Calculated results with some random noise added

IGZO (P2/m), V_O–V_O complex, ordered alloy | approximate HSE06 (remark: v_O–v_O(+4) may not be converged) | pair binding energy (positive means attraction) for p-type limit, E_F = E_v -0.5 eV
ordered Hf0.5Zr0.5O2 (Pc), N_O–N_O complex, ordered alloy | approximate HSE06 | pair binding energy (positive means attraction) for N_O (q = +1) + N_O (q = +1) -> (N_O-N_O) (q = +2) 2.73 eV
diamond cubic silicon, H_i–C_Si complex | approximate HSE06 | pair binding energy (positive means attraction) for p-type limit, E_F = E_v 0.48 eV
monoclinic ZrO2 (P21/c), Ta on Zr's site | approximate HSE06 | (+/0) CTL above the VBM 4.38 eV
monoclinic HfO2 (P21/c), La on Hf's site next to Y on Hf's site | approximate HSE06 (remark: the host may rearrange around La_Hf–Y_Hf(0)) | pair binding energy (positive means attraction) for La_Hf (q = 0) + Y_Hf (q = 0) -> (La_Hf-Y_Hf) (q = 0) 0.63 eV
aluminum nitride (P63mc), Cr_i diffusion, wurtzite, neutral charge state | approximate r2SCAN (remark: At the highest saddle the closed shell isn't the lowest electronic state; If the spin changes on the way, to 4 unpaired electrons, the barrier in r2SCAN could be as low as 1.31 eV; If the spin changes on the way, to 4 unpaired electrons, the barrier in HSE06 could be as low as 1.23 eV; If the spin changes on the way, to 2 unpaired electrons, the barrier in r2SCAN in the smaller cell could be as low as 1.58 eV) | E_m in the (0 0 1) plane 3.2 eV
hafnon (hafnium orthosilicate), V_O–P_Si complex | approximate HSE06 | (+/−) CTL above the VBM 5.68 eV
argutite (germanium oxide), H_i–V_O complex | approximate HSE06 (remark: the atom fills the vacancy; at or just beyond a band edge in HSE06) | (+/−) CTL below the CBM -0.06 eV
magnesia (Fm-3m), H_i–B_Mg complex | approximate HSE06 (remark: at or just beyond a band edge in HSE06) | (0/2−) CTL above the VBM 6.75 eV
cubic diamond (carbon), Sn_C–Si_C complex | approximate HSE06 (remark: Si_C–Sn_C(-2) may not be converged) | pair binding energy (positive means attraction) for Si_C (q = 0) + Sn_C (q = 0) + 2 e⁻ -> (Si_C-Sn_C) (q = -2) -2.1 eV
La2O3 (P-3m1), Hf migration by the interstitial mechanism, hexagonal, charge +2, unpaired electrons: 2 | approximate r2SCAN (remark: The lowest form's or the saddle's largest moves, in the smaller cell and then in HSE06, add up to over 0.8 Å, so HSE06's value is less sure) | E_m in the (0 0 1) plane 1.39 eV
silicon carbide (P63mc), vacancy-assisted diffusion of substitutional Sn on Si sites, 4H, 2- charge state, unpaired electrons: 2 | approximate r2SCAN | E_m in the (0 0 1) plane 2.92 eV